monoclinic HfTa$_{7}$AlVZn$_{4}$ (No. 8) / ML-DFT (r2SCAN) / log moment slope with log volume 5.1
tetragonal Ce$_{3}$Ni$_{3}$As$_{3}$WO$_{6}$ (No. 129) / ML-DFT (r2SCAN) / log moment slope with log volume 1.3
monoclinic K$_{2}$Cu$_{2}$Si$_{8}$O$_{19}$ (No. 11) / ML-DFT (r2SCAN) / log moment slope with log volume 0.0
rhombohedral Cd$_{2}$FeNbO$_{6}$ (No. 146) / ML-r2SCAN+U / log moment slope with log volume 0.0
tetragonal Mg$_{2}$RePd (No. 119) / ML-DFT (r2SCAN) / log moment slope with log volume 2.4
tetragonal Sr$_{4}$Ga$_{2}$Cu$_{3}$Sb$_{3}$Rh$_{8}$ (No. 99) / ML-DFT (r2SCAN) / log moment slope with log volume 3.0
Fe2BTa3O12 (P63/m) / ML-r2SCAN+U / log moment slope with log volume 0.1
triclinic NbVZn (No. 2) / ML-DFT (r2SCAN) / log moment slope with log volume 8.3
Mg2CrO5B2 (P4/mbm) / ML-DFT (r2SCAN) / log moment slope with log volume 0.1
rhombohedral Cr$_{3}$Nb(PO$_{4}$)$_{6}$ (No. 146) / ML-r2SCAN+U / log moment slope with log volume 0.7
monoclinic Mn$_{4}$GaAlC$_{2}$ (No. 6) / ML-DFT (r2SCAN) / log moment slope with log volume 1.2
monoclinic Ti$_{4}$FeSi$_{3}$ (No. 11) / ML-DFT (r2SCAN) / log moment slope with log volume 2.6